Machine-learning estimates, not calculations

crystal; functional; remark; work of separation per unit area [J/m^2]
rhombohedral TlSbTe2(0001)/c-BN(111)B; ML-estimated r2SCAN+rVV10; -; 0.54
tetragonal Ni3P(110)/orthorhombic RuSb2(010); ML-estimated r2SCAN+rVV10; this method failed a lab check: work of separation; 2.02